Rough figures, taken from calculations and perturbed at random.

The value we adopt for the approximate HSE06 migration barrier along [0 0 1] of interstitial Ag diffusion in α-quartz SiO2 (singly positive) is about 0.2 eV.
The value we adopt for the approximate r2SCAN ΔE_seg (Si0.5Ge0.5 bulk → interface) of a substitutional Pb impurity (Ge or Si site) at the Si0.5Ge0.5-on-Si(110) interface (sheet concentration of 1.19×10¹⁴ atoms/cm²) (remark: the alloy is an ordered stand-in) is 0.0 eV.
For the lowest energy found at a separation of 4.21 Å relative to the nearest-neighbor pair (charge state -2) for an Al–N defect pair (Al_{Zr}–N_{O}) in ordered Hf0.5Zr0.5O2 (Pc, modeled as an ordered alloy), the approximate r2SCAN value is about -0.3 eV.
What does approximate r2SCAN give for the metastable (0/-1) defect level above the top of the valence band of an O–vacancy defect pair (O_{As}–V_{As}) in zinc blende GaAs (F-43m) (remark: the host may rearrange around O_As–v_As(0); O_As–v_As can rearrange into a lower defect)? 0.76 eV.
The minimum segregation energy that approximate r2SCAN assigns to the Mo(Rh) alloy at 400 K is -1.83 eV.
The entry for a Zn–H defect pair (Zn_{Ga}–H_{i}) in zinc blende GaP (F-43m) records the approximate HSE06 metastable (-1/-2) defect level below the bottom of the conduction band as 0.4 eV.
What does approximate HSE06 with spin–orbit coupling give for the conduction band offset of Al0.9375Ga0.0625As with respect to In0.5625Al0.1875Ga0.25P of the junction between In0.5625Al0.1875Ga0.25P and AlGaAs (Al fraction 0.9375), pseudomorphic on GaAs(110)? -0.30 eV.
As for the junction between ZnMgTe (Zn fraction 0.875) and AlAsSb (Sb fraction 0.6875), pseudomorphic on GaSb(110), the valence band offset of Zn0.875Mg0.125Te with respect to AlAs0.3125Sb0.6875 with approximate HSE06 with spin–orbit coupling comes out at about -0.56 eV.
Our approximate HSE06 with spin–orbit coupling estimate of the valence band offset of GaAs0.1875Sb0.8125 with respect to Al0.0625Ga0.9375As0.5Sb0.5 for the junction between GaAsSb (Sb fraction 0.8125) and Al0.0625Ga0.9375As0.5Sb0.5, pseudomorphic on InP(001) is 0.41 eV.
The approximate HSE06 (VASP, unrelaxed, k points: 2, spin orbit: False) number for the ΔE_seg (bulk reference) of a-Ti0.50Si0.50/Si (contact sample 14, dopant: Sb_Si, plane 3, site 4, NN: 4 Si) is -0.92 eV.
For the conduction band offset of AlP with respect to Y2GeO5 of the F-43m AlP(110)/C2/c Y2GeO5(20-1) heterojunction, approximate r2SCAN+rVV10 with HSE06 band edges yields -1.36 eV.
The predicted (-2/-4) defect level below the bottom of the conduction band for a vacancy–H defect pair (V_{Al}–H_{i}) in rhombohedral LaAlO3 (R-3c) (remark: at or just beyond a band edge in HSE06), using approximate PBE0, is about 0.18 eV.
Evaluating the complex binding energy (neutral defects, positive = bound) for a Cu–vacancy defect pair (Cu_{Zn}–V_{Zn}) in wurtzite ZnO (P6_3mc) with approximate HSE06 gives -0.18 eV.
